{"formula": "Zr–Mo–P–C metallic glass (73 at.% Zr, 12 at.% Mo, 8 at.% P and 7 at.% C)", "xc": "ML-r2SCAN", "remark": "a learned potential made the glass", "mass density [g cm⁻³]": 6.67}
{"formula": "amorphous Al62Mo38 oxide", "xc": "ML-r2SCAN+rVV10", "remark": "a learned potential made the glass", "mass density [g cm⁻³]": 4.23}
{"formula": "melt-quenched amorphous Zr–Ti–La–O (14.3 at.% Zr, 11.2 at.% Ti, 9.4 at.% La and 65.1 at.% O)", "xc": "ML-r2SCAN+rVV10", "remark": "a learned potential made the glass", "mass density [g cm⁻³]": 5.29}
{"formula": "melt-quenched amorphous In–Sn–W–O (18.2 at.% In, 9.9 at.% Sn, 6.2 at.% W and 65.7 at.% O)", "xc": "ML-r2SCAN+rVV10", "remark": "a learned potential made the glass", "mass density [g cm⁻³]": 6.84}
{"formula": "melt-quenched amorphous In–Mg–Si–O (20.9 at.% In, 15.1 at.% Mg, 5.9 at.% Si and 58.2 at.% O)", "xc": "ML-r2SCAN+rVV10", "remark": "a learned potential made the glass", "mass density [g cm⁻³]": 5.14}
{"formula": "a-NiTaP (atomic ratio Ni:Ta:P = 39:29:32)", "xc": "ML-r2SCAN", "remark": "a learned potential made the glass", "mass density [g cm⁻³]": 10.61}
{"formula": "amorphous W49Si29Zr22", "xc": "ML-r2SCAN", "remark": "a learned potential made the glass", "mass density [g cm⁻³]": 11.69}
{"formula": "amorphous P31Si28Zr22Mg19 oxide", "xc": "ML-r2SCAN+rVV10", "remark": "a learned potential made the glass", "mass density [g cm⁻³]": 3.15}
{"formula": "melt-quenched amorphous MoAs (atomic ratio Mo:As = 27:73)", "xc": "ML-r2SCAN+rVV10", "remark": "a learned potential made the glass", "mass density [g cm⁻³]": 6.16}
{"formula": "amorphous Co59Si26B15", "xc": "ML-r2SCAN", "remark": "a learned potential made the glass", "mass density [g cm⁻³]": 7.19}
{"formula": "melt-quenched amorphous Zr–Ta–Hf–O (14.7 at.% Zr, 12.8 at.% Ta, 3.7 at.% Hf and 68.8 at.% O)", "xc": "ML-r2SCAN+rVV10", "remark": "a learned potential made the glass", "mass density [g cm⁻³]": 7.04}
{"formula": "melt-quenched amorphous Si–Ga–O (25.8 at.% Si, 9.1 at.% Ga and 65.2 at.% O)", "xc": "ML-r2SCAN+rVV10", "remark": "a learned potential made the glass", "mass density [g cm⁻³]": 2.71}
{"formula": "a-Ni–B–P (58 at.% Ni, 27 at.% B and 15 at.% P)", "xc": "ML-r2SCAN", "remark": "a learned potential made the glass", "mass density [g cm⁻³]": 7.06}
{"formula": "amorphous Ga78P22 oxide", "xc": "ML-r2SCAN+rVV10", "remark": "a learned potential made the glass", "mass density [g cm⁻³]": 4.32}
{"formula": "melt-quenched amorphous Zn–In–Al–O (27.8 at.% Zn, 13.2 at.% In, 4.6 at.% Al and 54.4 at.% O)", "xc": "ML-r2SCAN+rVV10", "remark": "a learned potential made the glass", "mass density [g cm⁻³]": 5.77}
{"formula": "amorphous S44B31Sn25 oxide", "xc": "ML-r2SCAN+rVV10", "remark": "a learned potential made the glass", "mass density [g cm⁻³]": 3.48}
{"formula": "amorphous Al82Sc18 oxide", "xc": "ML-r2SCAN+rVV10", "remark": "a learned potential made the glass", "mass density [g cm⁻³]": 3.27}
{"formula": "melt-quenched amorphous GeSiTeSe₂", "xc": "ML-r2SCAN+rVV10", "remark": "a learned potential made the glass", "mass density [g cm⁻³]": 4.13}
{"formula": "melt-quenched amorphous TiGeSeS (atomic ratio Ti:Ge:Se:S = 6:33:55:6)", "xc": "ML-r2SCAN+rVV10", "remark": "a learned potential made the glass", "mass density [g cm⁻³]": 4.22}
{"formula": "melt-quenched amorphous Hf₃₁Te₂.₃O₆₆.₇", "xc": "ML-r2SCAN+rVV10", "remark": "a learned potential made the glass", "mass density [g cm⁻³]": 9.18}
{"formula": "a-HfCuB (atomic ratio Hf:Cu:B = 45:45:10)", "xc": "ML-r2SCAN", "remark": "a learned potential made the glass", "mass density [g cm⁻³]": 11.76}
{"formula": "melt-quenched amorphous Nb–Al–O (20.6 at.% Nb, 11.1 at.% Al and 68.3 at.% O)", "xc": "ML-r2SCAN+rVV10", "remark": "a learned potential made the glass", "mass density [g cm⁻³]": 4.04}
{"formula": "melt-quenched amorphous SbTeSeS (atomic ratio Sb:Te:Se:S = 14:25:16:45)", "xc": "ML-r2SCAN+rVV10", "remark": "a learned potential made the glass", "mass density [g cm⁻³]": 4.26}
{"formula": "amorphous Sn69Cu16Bi12Ga3 oxide", "xc": "ML-r2SCAN+rVV10", "remark": "a learned potential made the glass", "mass density [g cm⁻³]": 6.71}